Surrogate-model predictions

Crystal, Space group, Case, Functional, Result
monoclinic hafnium oxide, -, beryllium–calcium defect pair (Beᵢ–Ca_Hf), surrogate HSE06, binding energy (positive if they attract) (Ca_Hf(-2) + Be_i(+2) → Ca_Hf–Be_i(0)) 1.49 eV
GaN (gallium nitride), -, hafnium–carbon defect pair (HfGa–CGa), ML-HSE06, binding energy (positive if they attract) (C_Ga(+1) + Hf_Ga(+1) + e⁻ → C_Ga–Hf_Ga(+1)) 0.55 eV
monoclinic gallium oxide, -, manganese–chlorine defect pair (MnGa–ClO), ML-estimated HSE06, binding energy (positive if they attract) (Cl_O(+1) + Mn_Ga(0) → Cl_O–Mn_Ga(+1)) 0.13 eV
θ-Al2O3, C2/m, N on O's site next to Ni on Al's site, surrogate HSE06, binding energy (positive if they attract) (Fermi level at the conduction band's bottom) -1.08 eV
GaP (gallium phosphide), -, chlorine–zinc defect pair (Clᵢ–Zn_Ga), ML-predicted HSE06, binding energy (positive if they attract) (Zn_Ga(-1) + Cl_i(+1) → Zn_Ga–Cl_i(0)) 0.7 eV
InGaZnO4, P2/m, "Ge on Ga's site next to Ta on Zn's site, an ordered alloy", ML-HSE06, binding energy (positive if they attract) (Fermi level at the valence band's top) -0.84 eV
tetragonal SrTiO3, I4/mcm, Zn on Sr's site next to a vacancy of O, surrogate HSE06, binding energy (positive if they attract) (Zn_Sr(0) + v_O(+2) → Zn_Sr–v_O(+2)) 0.32 eV
InP (indium phosphide), -, nitrogen–manganese defect pair (Nᵢ–Mn_In), surrogate HSE06, binding energy (positive if they attract) (Fermi level at mid-gap) 0.88 eV
Si (silicon), -, nickel–palladium defect pair (Niᵢ–Pd_Si), ML-HSE06, binding energy (positive if they attract) (between neutral defects) 0.5 eV
2H-MoS2, P63/mmc, Ca on Mo's site next to Se on S's site, surrogate HSE06, binding energy (positive if they attract) (Ca_Mo(-2) + Se_S(0) → Ca_Mo–Se_S(-2)) -0.05 eV
cubic C (carbon), #227, antimony–bismuth defect pair (SbC–BiC), ML-estimated HSE06, binding energy (positive if they attract) (Fermi level at the conduction band's bottom) 0.56 eV
monoclinic ZrO2, P21/c, F on O's site next to interstitial Cl, ML-predicted HSE06, binding energy (positive if they attract) (F_O(+1) + Cl_i(0) → F_O–Cl_i(+1)) 0.2 eV
quartz (silica), #154, beryllium–fluorine defect pair (Beᵢ–F_O), ML-HSE06, binding energy (positive if they attract) (F_O(+1) + Be_i(0) → F_O–Be_i(+1)) 3.44 eV
tungstenite (tungsten disulfide), #194, titanium–oxygen defect pair (TiW–OS), ML-HSE06, binding energy (positive if they attract) (O_S(0) + Ti_W(0) → O_S–Ti_W(0)) 0.41 eV
rutile SnO2, P42/mnm, Ge on Sn's site next to Ta on Sn's site, ML-predicted HSE06, binding energy (positive if they attract) (between neutral defects) 0.07 eV
3C-silicon carbide, #216, titanium–beryllium defect pair (TiC–BeSi), surrogate HSE06, binding energy (positive if they attract) (Be_Si(-1) + Ti_C(0) → Be_Si–Ti_C(-1)) 2 eV
ZnTe, F-43m, Al on Zn's site next to P on Te's site, estimated HSE06, binding energy (positive if they attract) (Al_Zn(+1) + P_Te(-1) → Al_Zn–P_Te(0)) 0.67 eV
Ge (germanium), -, lithium–antimony defect pair (Liᵢ–Sb_Ge), ML-estimated HSE06, binding energy (positive if they attract) (Fermi level at the conduction band's bottom) -0.08 eV
rhombohedral perovskite lanthanum aluminate, -, hydrogen–chlorine defect pair (Hᵢ–Clᵢ), ML-estimated HSE06, binding energy (positive if they attract) (Cl_i(-1) + H_i(+1) → Cl_i–H_i(0)) 0.75 eV
zinc-blende SiGe, F-43m, "P on Ge's site next to interstitial Li, an ordered alloy", surrogate HSE06, binding energy (positive if they attract) (between neutral defects) 0.18 eV
AlN (aluminum nitride), -, complex of the vanadium interstitial and lithium at the aluminum position, ML-estimated HSE06, binding energy (positive if they attract) (Li_Al(-1) + vanadium_i(+3) → Li_Al–vanadium_i(+2)) 3.4 eV
HfZrO4, Pc, "Sr on Hf's site next to Ti on Hf's site, an ordered alloy", surrogate HSE06, binding energy (positive if they attract) (Sr_Hf(-2) + Ti_Hf(0) → Sr_Hf–Ti_Hf(-2)) 0.35 eV
rutile titanium dioxide, #136, sodium–gallium defect pair (NaTi–GaTi), ML-predicted HSE06, binding energy (positive if they attract) (Ga_Ti(+1) + Na_Ti(-1) → Ga_Ti–Na_Ti(0)) 0.65 eV
A-lanthanum oxide, -, vacancy–beryllium defect pair (VLa–BeLa), surrogate HSE06, binding energy (positive if they attract) (Be_La(0) + v_La(-1) → Be_La–v_La(-1)) 0.83 eV